Surrogate-model predictions

crystal, theory, remark, work of separation [J m-2]
Pd2B (010) (Pnnm)/InBr (010) (Cmcm), surrogate r2SCAN+rVV10, this method failed a lab check: work of separation, 1.09
ThNi2 (0001) (P6/mmm)/ScSb (100) (Fm-3m), surrogate r2SCAN+rVV10, -, 2.4
ScRh3 (110) (Pm-3m)/HoMg (100) (Pm-3m), surrogate r2SCAN+rVV10, -, 4.34
PtTe (0001) (R-3m)/Ru2Si (001) (Pnma), surrogate r2SCAN+rVV10, -, 1.57
P-3m1 CaMg2Bi2(0001) on P63/mmc BaAgSb(0001), surrogate r2SCAN+rVV10, -, 0.87
ThSe (100) (Fm-3m)/Ba3P4 (100) (Fdd2), surrogate r2SCAN+rVV10, this method failed a lab check: work of separation, 0.98
NbAs2 (20-1) (C2/m)/CoAl (110) (Pm-3m), surrogate r2SCAN+rVV10, -, 2.71
PdGe (111) (Pnma)/Ta4AlC3 (0001) (P63/mmc), surrogate r2SCAN+rVV10, -, 3.86
Ta2Si (101) (I4/mcm)/PaAs2 (001) (P4/nmm), surrogate r2SCAN+rVV10, -, 2.47
SnS2 (0001) (P-3m1)/SrCaGe (001) (Pnma), surrogate r2SCAN+rVV10, -, 1.09
ZrO2 (100) (P42/nmc)/Sb2Te3 (0001) (R-3m), surrogate r2SCAN+rVV10, -, 0.48
ScAl3 (100) (Pm-3m)/V3B2 (201) (P4/mbm), surrogate r2SCAN+rVV10, -, 3.72
TbZn (110) (Pm-3m)/InF3 (0001) (R-3c), surrogate r2SCAN+rVV10, this method failed a lab check: work of separation, 2.74
Al-terminated 211 MAX-structured Ta2AlC (0001)–Mg (0001) interface, surrogate r2SCAN+rVV10, "this method has passed no lab check, and failed one on pairs that react", 1.81
MoO2 (100) (P21/c)/BaMg2Bi2 (0001) (P-3m1), surrogate r2SCAN+rVV10, this method failed a lab check: work of separation, 1.07
NiGe (101) (Pnma)/Li (110) (Im-3m), surrogate r2SCAN+rVV10, -, 2.13